These calculated values have been blurred a little, so none is exact.

Density functional theory with approximate r2SCAN (VASP, relaxed) puts the ΔSBH for electrons for B substituting for Si on the film side of the a-Ti0.33(Si,Ge)0.67/Si0.5Ge0.5 contact (site 7, coordinated to 4 Ti, 2 Ge and 2 Si, sample 4) at 0.07 eV.
As for C for Ge in plane 2 (site 3, with 1 Ge and 3 Si as neighbours) at a contact of amorphous Ti0.33(Si,Ge)0.67 on Si0.5Ge0.5, sample 1, the ΔSBH for electrons with approximate HSE06 + SOC comes out at about 0.03 eV.
Checked the approximate r2SCAN (VASP, unrelaxed, k points: 4) ΔSBH for electrons for the P-doped a-Ti0.33(Si,Ge)0.67/Si0.5Ge0.5 contact (sample 3, dopant on Ge site 3 in plane 3, with 3 Ge and 1 Si neighbors) and got about -0.72 eV.
Estimated ΔSBH for electrons for In for Si in plane 2 (site 3, with 2 Ni, 2 Ge and 2 Si as neighbours) at a contact of amorphous Ni0.50(Si,Ge)0.50 on Si0.5Ge0.5, sample 3 (approximate r2SCAN (VASP, relaxed)): about -0.07 eV.
